Q: What does ML-r²SCAN+rVV10 give for monolayer MoSSe (Se side down) on Fe(100)?
A: The work of adhesion W_adh for rigid separation is 1.15 J m⁻².

Q: What does ML-r²SCAN+rVV10 give for monolayer ZrNCl on Pt3Sn(111)?
A: The work of adhesion W_adh for rigid separation is 0.32 J m⁻².

Task: estimate the ML-r²SCAN+rVV10 result for the (101̄2) surface of AgCs₂ (space group P3̄m1).
Answer: surface energy per unit area 0.11 J m⁻²

Q: What does ML-r²SCAN give for Ag₁₆Al₁₃Sc₄Y (space group P4)?
A: The predicted energy band gap is 0.00 eV.

Q: What does ML-r²SCAN, without spin-orbit coupling, over all directions give for Ba₃SrY₂Si₂Ag₄S₁₃ (space group P2₁/c)?
A: The me* is 0.79 m_e.

Q: What does ML-r²SCAN+rVV10 with HSE06 band edges give for Pbcn W2C(101) on F-43m BeTe(110) (remark: this method failed a lab check)?
A: The ΦBn is 1.40 eV.

Q: What does ML-HSE give for Zn₅Mg₅Cs₄P₈ (space group Pccn)?
A: The predicted energy band gap is 1.72 eV.

Task: estimate the ML-r²SCAN result for Mo₃Ca on an a-ZrO₂ substrate, interfacial oxygen 2 nm⁻² (remark: a learned potential made the glass; this method failed a lab check).
Answer: effective workfunction Φ_eff 3.55 eV

Task: estimate the ML-r²SCAN result for FeLiGe₂ (space group Fm3̄m).
Answer: bulk modulus 77 GPa

Task: estimate the ML-r²SCAN+rVV10 result for the (02-21) surface of Rb3K3Sn2O3I4 (space group P-3m1).
Answer: valence band maximum below the vacuum level 3.96 eV

Q: What does ML-r²SCAN give for Au₂AgMn (space group P4/mmm)?
A: The formation energy is -0.19 eV per atom.

Task: estimate the ML-r²SCAN+rVV10 result for the Ti-terminated 211 MAX-structured Ti₂AlN(0001)–Au(001) interface (remark: this method failed a lab check).
Answer: ideal work of separation 4.58 J m⁻²